These calculated values have been blurred a little, so none is exact

At the approximate HSE06 level, a vacancy of Ga next to interstitial H in β-Ga2O3 (remark: v_Ga–H_i(+2) can rearrange into a lower defect; the host may rearrange around v_Ga–H_i(+2); the host may rearrange around v_Ga–H_i(+1); v_Ga–H_i can rearrange into a lower defect) shows a +2/+1 charge-state transition energy above the VBM of 1.02 eV.

According to approximate HSE06, the F_O-La_Hf pair in polar orthorhombic HfO2 (remark: the host may rearrange around F_O–La_Hf(+2)) has a ε(+2/+1) above the valence band maximum of 0.42 eV.

According to approximate HSE06, Re on W's site next to interstitial H in bulk 2H-WS2 (remark: the donor level of Re_W is probably too deep) has a binding energy (positive if they attract) (between neutral defects) of 0.89 eV.

At the approximate HSE06 level, Mg occupying one C site in the first coordination shell of Al at a site normally held by C in diamond shows a pair binding energy for a Fermi level at mid-gap of 3.27 eV.

According to approximate HSE06, the Be_Ga-Be_i pair in wurtzite GaN (P63mc) has a binding energy (positive if they attract) (Fermi level at mid-gap) of 1.98 eV.

At the approximate HSE06 level, a nearest-neighbor pair of Ti substituting for Zr and a Si_Zr substitution in monoclinic ZrO2 shows a (+1/0) level measured from the valence band maximum of 1.09 eV.

At the approximate r2SCAN level, Be(Mg) diffusing via V(Mg) with charge -2 in MgO (rock-salt) shows a kinetic barrier to long-range diffusion (in all three dimensions) of 2.06 eV.

According to approximate HSE06, the Y-on-Hf substitution paired with the O vacancy at nearest-neighbour distance in zircon-type HfSiO4 has a -2/-3 level relative to the VBM of 6.84 eV.

At the approximate HSE06 level, a nearest-neighbor pair of substitutional S on the C sublattice and Be in place of one Si atom in 4H-SiC (P63mc) shows a binding energy for Be_Si(-2) + S_C(+2) → Be_Si–S_C(0) of 3.35 eV.

According to approximate HSE06, F on O's site next to Y on Ge's site in α-quartz GeO2 (P3121) (remark: Y_Ge can rearrange into a lower defect) has a binding energy (Fermi level at mid-gap) of 1.83 eV.

At the approximate HSE06 level, the interstitial Co atom carrying total charge 0 in HfZrO4 (ordered ferroelectric, unpaired electrons: 1) shows a diffusion barrier (along [1 0 0]) of 1.33 eV.

At the approximate r2SCAN level, vacancy-mediated F diffusion in Sc2O3 (Ia-3) (bixbyite, on O's site, paired with a vacancy of O, charge +3) (remark: The guest and the vacancy have formal charges of one sign, so they may repel, and be kept together only by the definition) shows a diffusion barrier (in all three dimensions) of 0.83 eV.

At the approximate HSE06 level, one Sc atom in place of a host Al atom with Be at a site normally held by Al as its nearest neighbour in wurtzite AlN (P63mc) shows a transition level above valence band (+1/0) of 0.14 eV.

At the approximate r2SCAN level, interstitial Ga, q = +3 in zircon, ZrSiO4 shows a diffusion barrier (along [0 0 1]) of 0.36 eV.

According to approximate HSE06, a complex of a Si atom occupying an In site and W substituting for In in bixbyite In2O3 has a complex binding energy, Si_In(+1) + W_In(+3) → Si_In–W_In(+4) of 0.1 eV.

According to approximate HSE06, Mg on Ga's site next to a vacancy of As in ZB GaAs has an energy of the -1/-2 transition below the conduction band bottom of 0.12 eV.